Neural-network predictions (not first-principles results).

[ML-r2SCAN+rVV10 with HSE06 band edges] interface between Tl(0001) and BaSO₄(001) (baryte structure): electron barrier height = 3.6 eV
[ML-r2SCAN+D3] glassy S-As (22 at.% As, balance S) (remark: a learned potential made the glass): formation energy per atom = 0.0 eV/atom
[ML-HSE] Sr₆SeS₅ (C2/m, no. 12), lanthanum-for-strontium substitution (remark: further charges may be stable): (0/+) CTL above the VBM = 3.3 eV
[ML-r²SCAN] amorphous SiO2/HfO2 with an oxide layer of 50% In and 50% Sc (remark: a learned potential made the glass; this method failed a lab check; the HfO2 is largely crystalline): ΔV_th = -0.12 V